Output of a DFT surrogate for real and hypothetical materials (not calculations)

Crystal; Method; Remark; Young's modulus (Y) [GPa]
melt-quenched amorphous In₅Ge₁₆Se₇₉ (at.%); ML-r²SCAN+rVV10; a learned potential made the glass; 14.5
melt-quenched amorphous Ag₈As₁₅S₇₇ (at.%); ML-r²SCAN+rVV10; a learned potential made the glass; 16.3
melt-quenched amorphous ZnO-In₂O₃-SnO₂ (molar ratio 92.7:4.2:3.1); ML-r²SCAN+rVV10; a learned potential made the glass; 93
melt-quenched amorphous (HfO₂)₀.₈₅₁(Al₂O₃)₀.₁₀₃(Y₂O₃)₀.₀₄₆; ML-r²SCAN+rVV10; a learned potential made the glass; 149